Output of a DFT surrogate for known or invented materials (not calculations)

At the ML-DFT-r2SCAN level, KNpO2(CO3) (Pmn21) shows a vibrational free energy at 600 K of -52 meV/atom.
According to ML-r2SCAN+rVV10, C6H14Cl2PdN2O4 (P21) has a DOS effective mass md* of the conduction band of 14 m_e.
According to ML-DFT-r2SCAN, ordered Ba3In0.5Al0.5 (I4/mmm) has a cohesive energy per atom of 2.4 eV/atom.
According to ML-DFT-r2SCAN, LuVC2 (R-3m) has a V/N of 11 A^3/atom.
At the ML-DFT-r2SCAN level, IrGeO (P21/c) shows a vibrational free energy at 1000 K of -283 meV/atom.
According to ML-DFT-r2SCAN, Hf2Pd2Au (P4/mbm) has a single-crystal elastic constant C13 of 130 GPa.
At the ML-DFT-HSE06 level, SrPbMo2O8 (I-4m2) shows a predicted lowest direct energy gap with spin–orbit effects of 4.7 eV.
According to ML-r2SCAN+U+rVV10, RbCo2PdBr8 (R-3) has an in-plane electron effective mass m*ab of 4 m_e.